These notes report only estimates from a machine-learned model of what the named methods would give, not calculations or measurements. Some random noise has been added.

When H on S's site next to interstitial Nb in zinc-blende ZnS (F-43m) is treated with surrogate HSE06 hybrid DFT, the binding energy (positive if they attract) (between neutral defects) is 3.16 eV.
According to surrogate HSE06 hybrid DFT, the binding energy (positive if they attract) (between neutral defects) for the Au-Bi pair (Au_i–Bi_In) in bixbyite In2O3 equals 1.0 eV.
Result for a Na atom occupying a B lattice site complexed with Sc in an interstitial position in cubic boron arsenide (F-43m, #216), surrogate HSE06 hybrid DFT level, pair binding energy (neutral pair from neutral constituents, isolated defects minus complex): 3.5 eV.
The surrogate HSE06 hybrid DFT result for the binding energy for neutral defects (energy cost of separating the pair) of Pd in an interstitial position paired with Cr substituting for Si in β-Si$_3$N$_4$ is about 4.3 eV.
The surrogate HSE06 hybrid DFT number for the binding energy (positive if they attract) (between neutral defects) of La on Hf's site next to interstitial W in HfSiO4 (I41/amd) is about 6.4 eV.
Within surrogate HSE06 hybrid DFT, the binding energy (positive if they attract) (between neutral defects) for the F–W complex (F$_{N}$–W$_{i}$) in h-BN comes to about 3.5 eV.
We report the surrogate HSE06 hybrid DFT binding energy (positive if they attract) (between neutral defects) for a pair made of substitutional Zn on the In site and interstitial Zr in InP (indium phosphide) as about 1.9 eV.
Next is the O–Ge complex (Oᵢ–Ge_Si) in β-trisilicon tetranitride, where surrogate HSE06 hybrid DFT puts the complex binding energy for neutral defects (positive means attraction) at about 1.0 eV.
Q: What is the surrogate HSE06 hybrid DFT association energy (neutral pair from neutral constituents, isolated defects minus complex) for a Pt–Cd defect pair (Pt_{Sn}–Cd_{Sn}) in α-SnO? A: about 0.1 eV.
In the surrogate HSE06 hybrid DFT description of interstitial Na next to interstitial S in α-Al2O3 (R-3c), the binding energy Eb for neutral defects (energy cost of separating the pair) is 4.50 eV.
Result for Si-site Co paired with interstitial Co (Co_{Si}–Co_{i}) in zircon (ZrSiO4), surrogate HSE06 hybrid DFT level, binding energy E_b (positive means attraction) for neutral pair from neutral constituents: about 5.76 eV.
The short answer is that the surrogate HSE06 hybrid DFT complex binding energy (neutral defects, isolated defects minus complex) for the beryllium-nitrogen pair (Be_Hf–N_i) in ordered Hf0.5Zr0.5O2 (Pc, No. 7, an ordered alloy) is 3.39 eV.
For interstitial W next to interstitial vanadium in monoclinic hafnium(IV) oxide, the association energy (neutral pair from neutral constituents, energy cost of separating the pair) at the surrogate HSE06 hybrid DFT level of theory is 0.6 eV.
Entry for As on O's site next to interstitial F in tetragonal SrTiO3 (I4/mcm): surrogate HSE06 hybrid DFT binding energy (positive if they attract) (between neutral defects) = 1.5 eV.
